Estimates, from a fitted model

Columns: ML-estimated band gap [electron volts]; ML-estimated linear thermal expansion coefficient [10⁻⁶/K]; ML-estimated fusion temperature [kelvins]
Ba2FeSbO6, 2.13, 9.4, 1943
Ag2ZnGeSe2S2, 2.04, 7.0, 1089
Gd4ErSbS8.91Te0.09, 1.83, 13.0, 1604
GaS0.95Se0.05, 2.57, 9.7, 1250
Ag3Sc7Ba3Te6S9, 1.40, 13.9, 1564
Ga3AgAs2Se2, 1.17, 6.9, 1268
Hf2N2Se, 2.67, 7.5, 2559
Mo0.9Nb0.1S2, 1.65, 8.5, 1533
tetragonal Sn0.75Si0.25Se2 (P4_2/mnm), 1.54, 13.0, 898
Rb0.78K0.22FeS2, 1.27, 22.2, 1113
InLaCa2Te5, 1.37, 14.2, 1340
monoclinic GaAuP2S6 (P2/c), 2.21, 14.3, 862
SnCu2SrSe4, 1.59, 12.9, 1094
Y2FeI2O11, 2.38, 10.9, 1327
PtSnS, 0.82, 8.7, 1493
monoclinic Ca2P3I (C2/c), 1.66, 14.9, 1347
Sn0.9Ag0.1Se, 0.64, 18.5, 943
Zr3Tl4Se14, 1.10, 13.9, 1079
GaNaSe2, 2.93, 20.7, 1042
SrTi0.9Sn0.1O3, 3.26, 10.0, 2094
orthorhombic Li2CdSi0.97Hf0.03S4 (Pmn2_1), 3.64, 10.7, 1240
Ga1.9Cu0.36S2.64, 2.60, 8.7, 1395
Zn0.89Fe0.11S, 2.95, 7.8, 1599
Rb4GeAs4Se12, 1.62, 29.4, 720